Estimated by a model fitted to DFT

* 2H-moly disulfide in P63/mmc, hexagonal, defect pair of a Mg dopant on a Mo site and a Br dopant on a S site (Mg_Mo–Br_S): estimated HSE06 binding energy (positive if they attract) (Fermi level at the conduction band's bottom) 1.61 eV
* sinoite (disilicon dinitride oxide), defect pair of a Ge dopant on a Si site and an Al dopant on a Si site (Ge_Si–Al_Si): ML-HSE06 binding energy (positive if they attract) (between neutral defects) 0.09 eV
* magnesium monoxide in Fm-3m, cubic, defect pair of a Sr dopant on a Mg site and a Sn dopant on a Mg site (Sr_Mg–Sn_Mg): ML-predicted HSE06 binding energy (positive if they attract) (Fermi level at mid-gap) 0.05 eV
* quartz (silicon(IV) oxide) in P3221, trigonal, defect pair of Li in an interstitial position and a Na dopant on a Si site (Li_i–Na_Si): ML-estimated HSE06 binding energy (positive if they attract) (Na_Si(+1) + Li_i(+1) → Na_Si–Li_i(+2)) 0.11 eV
* sapphire (aluminum(III) oxide), defect pair of a Nb dopant on an Al site and a Ge dopant on an Al site (Nb_Al–Ge_Al): ML-predicted HSE06 binding energy (positive if they attract) (Ge_Al(-1) + Nb_Al(-2) → Ge_Al–Nb_Al(-3)) 0.64 eV
* wurtzite aluminium nitride, defect pair of a Mn dopant on an Al site and a B dopant on an Al site (Mn_Al–B_Al): surrogate HSE06 (remark: shallow levels aren't counted) transition level above valence band (+1/0) 1.39 eV
* A-type lanthanum sesquioxide, defect pair of a Zr dopant on a La site and a Sc dopant on a La site (Zr_La–Sc_La): ML-estimated HSE06 binding energy (positive if they attract) (Sc_La(0) + Zr_La(+1) → Sc_La–Zr_La(+1)) 0.28 eV
* wurtzite zinc monoxide in P63mc, hexagonal, defect pair of a Ti dopant on a Zn site and a F dopant on an O site (Ti_Zn–F_O): estimated HSE06 binding energy (positive if they attract) (between neutral defects) -0.71 eV
* α-quartz germanium(IV) oxide, defect pair of a S dopant on an O site and a Ba dopant on a Ge site (S_O–Ba_Ge): ML-predicted HSE06 binding energy (positive if they attract) (Ba_Ge(0) + S_O(+1) → Ba_Ge–S_O(+1)) 3.59 eV
* diamond cubic Si in Fd-3m, Ru on Si's site next to interstitial Na: ML-estimated HSE06 (remark: shallow levels aren't counted) transition level above valence band (0/-1) 1.14 eV
* 4H-carborundum, defect pair of F in an interstitial position and a Pt dopant on a C site (F_i–Pt_C): ML-predicted HSE06 (remark: shallow levels aren't counted) transition level above valence band (+3/+2) 0.53 eV
* monoclinic zirconium(IV) oxide, defect pair of a Ga dopant on a Zr site and a Ba dopant on a Zr site (Ga_Zr–Ba_Zr): surrogate HSE06 binding energy (positive if they attract) (Ba_Zr(-2) + Ga_Zr(-1) → Ba_Zr–Ga_Zr(-3)) 0.41 eV
* fluorite-type calcium difluoride, La diffusing interstitially, q=+3: ML-estimated r2SCAN migration barrier 2.24 eV
* wurtzite BeO in P63mc, C on Be's site next to a vacancy of O: estimated HSE06 binding energy (positive if they attract) (between neutral defects) 2.06 eV
* zinc-blende GaAs in F-43m, Ti on Ga's site next to interstitial Cl: ML-predicted HSE06 (remark: shallow levels aren't counted) transition level above valence band (+1/0) 0.45 eV
* tetragonal strontium titanium trioxide in I4/mcm, tetragonal, defect pair of a Sn dopant on a Sr site and a B dopant on a Sr site (Sn_Sr–B_Sr): ML-predicted HSE06 binding energy (positive if they attract) (between neutral defects) 0.4 eV